Estimates from a network trained on simulations (not simulated directly).

When an Os(0001)/SrO-terminated SrTiO$_{3}$(001) stack is calculated with ML-r2SCAN+rVV10 with HSE06 band edges, the n-SBH is 1.7 eV. When Li incorporated on the Ca sublattice (LiCa) in tetragonal Ba$_{2}$CaWO$_{6}$ (I4/m, tetragonal) is calculated with ML-r2SCAN with HSE06 band edges (remark: further charges may be stable), the E(0/-) - E$_{VBM}$ is 1.0 eV. We ran ML-DFT-r2SCAN on cubic GeC (F$\bar{4}$3m, cubic) (for T = 300 K) and found that its lattice thermal conductivity κ$_{l}$ in the absence of isotopic disorder is 323 W/m·K. We ran ML-DFT-r2SCAN on tetragonal ScZr$_{5}$Al$_{2}$ (P4/mmm, tetragonal) and found that its E$_{form}$ is -0.2 eV per atom. When orthorhombic CoBe$_{2}$Te$_{3}$ (Fdd2, orthorhombic) (temperature: 300) is calculated with ML-DFT-r2SCAN, the lattice contribution to the thermal conductivity at 300 K (directional average, single isotope per element, r2SCAN + BTE) is 22 W/m·K. We ran ML-HSE06 + SOC on the MgS$_{0.4375}$Se$_{0.3125}$Te$_{0.25}$/Al$_{0.375}$Ga$_{0.625}$Sb heterojunction on GaAs(001) (remark: this method failed a lab check) and found that its valence band offset (first layer relative to the second layer) is -2.1 eV. We ran ML-r2SCAN with HSE06 band edges on Ti2In5 on AlN(000-1) (remark: this method failed a lab check) and found that its n-SBH is 2.3 eV. We ran ML-r2SCAN+rVV10 with HSE06 band edges on the Ti(10$\bar{1}$0)/TeO$_{3}$(11$\bar{2}$0) contact (remark: this method failed a lab check) and found that its n-SBH is -0.2 eV.